a-Al$_2$O$_3$–crystalline Ti$_3$Nb interface, with 2 O/nm² at the interface by ML-r2SCAN (remark: a learned potential made the glass; this method failed a lab check) => effective gate work function φ$_m$,eff 3.74 eV
B$_2$MoO$_{12}$Sc$_2$W (R3) by ML-r2SCAN => ion-clamped dielectric constant 3.84
CoSi$_2$(111)/Ge$_2$ON$_2$(110) contact by ML-r2SCAN+rVV10 with HSE06 band edges (remark: this method failed a lab check) => electron barrier height 1.36 eV
Zn0.625Cd0.375Se0.5Te0.5/InAs on ZnSe0.3125Te0.6875(110) by ML-HSE06 with spin–orbit coupling (remark: this method failed a lab check) => barrier height for electrons going from Zn$_{0.625}$Cd$_{0.375}$Se$_{0.5}$Te$_{0.5}$ to InAs -0.79 eV
non-crystalline Al$_{0.6}$Si$_{0.4}$O$_{0.868}$N$_{0.555}$ by ML-HSE06 (remark: a learned potential made the glass) => estimated band gap (tail states included) 4.20 eV
Ho2HgSi3 (Cmmm), (151) surface by ML-r2SCAN => WF 3.89 eV
amorphous Si83La11P6 oxide by ML-r2SCAN+rVV10 (remark: a learned potential made the glass) => mass density (ρ) 2.73 g/cm^3
Pmmn Cu3Sn(100) on P41212 SiO2(100) by ML-r2SCAN+rVV10 with HSE06 band edges (remark: this method failed a lab check) => electron barrier height 3.58 eV
WSF4 (I4) by ML-r2SCAN+rVV10 (remark: without LO-TO splitting) => highest phonon wavenumber at q = 0 (without LO–TO splitting) 776 1/cm
HfPdSc (P-62m) by ML-r2SCAN => incompressibility 116 GPa
Zr5Pb3 on SiGe(001) by ML-r2SCAN with HSE06 band edges (remark: this method failed a lab check) => electron barrier height 0.50 eV
a-HfSiO$_4$–Zr$_3$W interface, with 2 O/nm² at the interface by ML-r2SCAN (remark: a learned potential made the glass; this method failed a lab check) => effective gate work function φ$_m$,eff 3.94 eV
AcN$_3$Ta$_2$ (P6$_3$/mmc) by ML-r2SCAN => elastic shear modulus 139 GPa
BaGe$_6$ on top of Si(100), with segregated Pt by ML-r2SCAN => specific interfacial energy -0.12 J/m2
perovskite bismuth indate (Pna2$_1$), interstitial H, under the most favorable growth conditions for the defect by ML-r2SCAN with HSE06 band edges (remark: further charges may be stable) => midgap formation energy 0.83 eV
orthorhombic zirconium tungsten phosphate, substitutional Ta on the Zr site, under the most favorable growth conditions for the defect by ML-r2SCAN with HSE06 band edges (remark: further charges may be stable) => midgap formation energy 0.19 eV